Learned estimates of DFT results for real and hypothetical materials:

We ran ML-r2SCAN meta-GGA on Bi2SbS (R-3m) and found that its stiffness matrix element C13 is 45 GPa. We ran ML-r2SCAN and HSE06 on Y₃MnGaSe₇ (P6₃) and found that its stiffness matrix element C13 is 39 GPa. When MnAu₂S₄ (C2/m) is calculated with ML-r2SCAN+rVV10, the stiffness matrix element C13 is 26 GPa. We ran ML-r2SCAN meta-GGA on CoTcN2 (R3m) and found that its stiffness matrix element C13 is 151 GPa. We ran ML-r2SCAN meta-GGA on Mg₃Ti₃Zn₂Fe₂Sn₃ (P3) and found that its stiffness matrix element C13 is 43 GPa. When Nb2S9 (C2/c) is calculated with ML-r2SCAN+rVV10, the stiffness matrix element C13 is 14 GPa. We ran ML-r2SCAN meta-GGA on BaOsOF4 (Pbcm) and found that its stiffness matrix element C13 is 41 GPa. When Sn₄H₆CoO₆ (P2₁/c) is calculated with ML-r2SCAN+rVV10, the stiffness matrix element C13 is 16 GPa. When Ca₂PdCu₃P₄ (P4̄m2) is calculated with ML-r2SCAN meta-GGA, the stiffness matrix element C13 is 83 GPa. We ran ML-r2SCAN+rVV10 on Sr₂CaPd₃Sb₄ (P4̄m2) and found that its stiffness matrix element C13 is 57 GPa. When Sc5S3As2 (R-3m) is calculated with ML-r2SCAN meta-GGA, the stiffness matrix element C13 is 63 GPa. When Sc₄TaC₄ (C2/m) is calculated with ML-r2SCAN meta-GGA, the stiffness matrix element C13 is 72 GPa.